Cu2HgSiSe2S2 (space group Fmm2, no. 42), boron replacing silicon (BSi); ML-r2SCAN with HSE06 band edges (remark: further charges may be stable); (0/-1) CTL above the VBM 0.07 eV
Sr2HfGeO6 (space group I41/amd), interstitial O; ML-DD-RSH-CAM (remark: further charges may be stable); (0/-1) CTL above the VBM 3.81 eV
SrCa4O5 (space group C2/m, no. 12), lithium replacing strontium (LiSr); ML-r2SCAN with HSE06 band edges (remark: further charges may be stable); (0/-1) CTL above the VBM 0.90 eV
Ca3Al2As4 (space group C2/c, no. 15), silicon replacing arsenic (SiAs); ML-HSE06 (remark: further charges may be stable); (0/-1) CTL above the VBM 0.24 eV
AgMg2GaTe4 (space group I-42m), Si on Ga's site; ML-HSE06 (remark: further charges may be stable); (0/-1) CTL above the VBM 1.81 eV
MgSnN2 (space group I-42d), Fe on Mg's site; ML-r2SCAN with HSE06 band edges (remark: further charges may be stable); (0/-1) CTL above the VBM 2.85 eV
YBiTe3 (space group P63/m), Al on Bi's site; ML-HSE06 (remark: further charges may be stable); (0/-1) CTL above the VBM 1.51 eV
Ca2Al2Hf2O9 (space group Pbcn, no. 60), lithium replacing calcium (LiCa); ML-DD-RSH-CAM (remark: further charges may be stable); (0/-1) CTL above the VBM 2.36 eV
AsAlN2 (space group I-42d, no. 122), aluminum self-interstitial (Al_i); ML-HSE06 (remark: further charges may be stable); (0/-1) CTL above the VBM 2.34 eV
BaLa2PdO5 (space group P4/mbm, no. 127), potassium replacing barium (KBa); ML-HSE06 (remark: further charges may be stable); (0/-1) CTL above the VBM 0.40 eV
Cu2BeSiTe4 (space group I-42m, no. 121), aluminum replacing silicon (AlSi); ML-HSE06 (remark: further charges may be stable); (0/-1) CTL above the VBM 0.04 eV
AgCuCdSiS4 (space group I-4, no. 82), phosphorus replacing sulfur (PS); ML-r2SCAN with HSE06 band edges (remark: further charges may be stable); (0/-1) CTL above the VBM 1.10 eV
Cu2CdSiTe2Se2 (space group Fmm2), B on Cd's site; ML-HSE06 (remark: further charges may be stable); (0/-1) CTL above the VBM 1.03 eV
AlTaO4 (space group I41md, no. 109), vanadium replacing tantalum; ML-HSE06 (remark: further charges may be stable); (0/-1) CTL above the VBM 2.05 eV
CuCo2O4 (space group Pnma, no. 62), copper on the cobalt site (CuCo); ML-r2SCAN with HSE06 band edges (remark: further charges may be stable); (0/-1) CTL above the VBM 1.62 eV
Al2CO (space group P-4m2, no. 115), nitrogen replacing oxygen (NO); ML-r2SCAN with HSE06 band edges (remark: further charges may be stable); (0/-1) CTL above the VBM 0.37 eV